crystal; symmetry; system; theory; remark; result
K impurity in HCP Co at T = 750 K; -; -; ML-DFT (r2SCAN); -; grain boundary segregation free energy -1.73 eV
Sr5Si3 on AlSb(110); -; -; ML-r2SCAN with HSE06 band edges; this method failed a lab check; Schottky barrier to the conduction band 0.88 eV
KInSb3P; #11; indium-on-phosphorus antisite (In_{P}); ML-r2SCAN+rVV10 with HSE06 band edges; further charges may be stable; charge-state transition level (+/0) referenced to the VBM 0.06 eV
Y on 4H-SiC(0001); -; -; ML-r2SCAN with HSE06 band edges; this method failed a lab check; Schottky barrier to the conduction band 1.11 eV
PuO2Cl2; #62; -; ML-r2SCAN+U+rVV10; -; incompressibility 23.7 GPa
TlCdBr2F; #11; (1 1 0) surface, from the bulk band edges; ML-hybrid DFT (HSE06); -; valence band maximum below the vacuum level 7.06 eV
I-42d ZnSnSb2(100) on Pnma SrRuO3(010); -; -; ML-r2SCAN+rVV10; this method failed a lab check; work of separation 1.35 J/m2
amorphous Si0.9B0.1O0.43N1.01 on monolayer WSe2; -; -; ML-r2SCAN with hybrid band edges; "a learned potential made the glass; this method failed a lab check"; conduction-band offset ΔE_c (insulator minus the semiconductor) 1.64 eV